crystal, space group, system, method, DFT (RPBE) adsorption energy for C* [eV]
Co2GaAs, P21, (10-1) surface, ML-RPBE, 2.43